Calculated results with some random noise added

## β-gallium oxide, H–O complex (H(i)–O(i))
approximate DFT-HSE06 results
trap level Et − Ev (+1/+2): 0.81 eV